# Estimates from a network trained on simulations for real and hypothetical materials (not calculations)

We ran ML-r²SCAN on the (010) surface of CsK5Ru2O9 (Pnma) (from the bulk band edges) and found that its ionization energy is 3.3 eV.
We ran ML-HSE on a (001)-oriented AlTa3N6 surface (P2_1/c, no. 14) (from the bulk band edges) and found that its ionization energy is 6.2 eV.